These calculated values have been blurred a little, so none is exact.

Method: approximate HSE06 hybrid DFT; property: metastable (1+/0) CTL below the CBM; structure: the Vac_O-F_O associate in hafnon (hafnium silicate); value: about 1.77 eV.
The approximate HSE06 hybrid DFT value of the metastable (2-/3-) CTL below the CBM for C on O's site next to N on O's site in HfZrO4 (Pc, an ordered alloy) (remark: a level of C_O–N_O may be missing) is 2.23 eV.
The approximate HSE06 hybrid DFT value of the metastable (3+/2+) CTL below the CBM for Mo on In's site next to N on O's site in bixbyite In2O3 (Ia-3) is about 2.56 eV.
The approximate HSE06 hybrid DFT prediction for the metastable (3+/2+) CTL below the CBM of the N_O-F_O associate in zircon-type ZrSiO4 is 5.00 eV.
Approximate HSE06 hybrid DFT | the H_i-In_Cd associate in zinc-blende cadmium telluride (F-43m) | metastable (1+/0) CTL below the CBM | 1.05 eV
The approximate HSE06 hybrid DFT prediction for the metastable (0/1-) CTL below the CBM of the Vac_O-Y_La associate in A-lanthana is -0.23 eV.
Q: What is the approximate HSE06 hybrid DFT metastable (1-/2-) CTL below the CBM for the F_i-B_Si associate in zinc-blende SiGe (chemically ordered alloy) (remark: B_Si–F_i can rearrange into a lower defect)? A: 0.29 eV.
If approximate HSE06 hybrid DFT is used for the Ca_Y-Ca_Y associate in cubic yttria, the resulting metastable (1-/2-) CTL below the CBM is about 4.39 eV.
The approximate HSE06 hybrid DFT value of the metastable (1+/0) CTL below the CBM for H_i in α-beryllium oxide is about 3.57 eV.
Approximate HSE06 hybrid DFT predicts the metastable (6+/5+) CTL below the CBM for C on O's site next to interstitial Li in monoclinic HfO2 (P21/c) (remark: C_O–Li_i(+5) may not be converged) to be 4.69 eV.
The table lists the approximate HSE06 hybrid DFT metastable (0/1-) CTL below the CBM for Al on Si's site next to a vacancy of O in Si2N2O (Cmc21) as 4.3 eV.
